Estimates, from a fitted model

Columns: ML-estimated a lattice parameter [ångströms]; ML-estimated elastic modulus E [GPa]; ML-estimated characteristic Debye temperature [K]
Mg5Ta2 (R-3m), 5.543, 110, 315
Hf0.41Zr0.59Fe2 (Fd-3m), 7.27, 200, 408
BiSrK (P4/nmm), 6.94, 30, 166
LiVFeF6 (P42/mnm), 5.021, 78, 430
Sn0.83Si0.17S2 (P-3m1), 4.368, 44, 227
GaMgLu (P-62m), 7.34, 120, 322
BaSrIn4 (P6/mmm), 5.199, 55, 198
NdSc0.9Sn0.15Sb0.85 (I4/mmm), 4.859, 100, 248
CoSnPt (P-62c), 5.201, 160, 262
H2PtN8 (R-3c), 9.12, 25, 245
La0.1Ce0.9Co2P2 (I4/mmm), 4.566, 220, 450
CeOF (P4/nmm), 4.065, 140, 379
Ag4MgSb2 (R-3m), 4.718, 42, 163
PbMgCl6 (R-3), 7.53, 26, 184
PbPr2PtO5 (P-4b2), 6.86, 130, 296
Mg2YbAs2 (P-3m1), 4.342, 100, 308
AgMnH6 (R-3), 5.564, 44, 316
RbSbWO6 (Fd-3m), 11.30, 160, 370
BiSnOF (P4/nmm), 3.992, 54, 192
Ti0.76K0.24 (Im-3m), 4.622, 40, 246
MgLaAs2Ag (P-3m1), 4.422, 90, 278
Mo3Os0.77Ru0.23 (Pm-3n), 5.068, 340, 400
LiTlSe2 (P-31m), 6.079, 32, 175
Sn0.93Co0.07O2 (P42/mnm), 4.664, 260, 549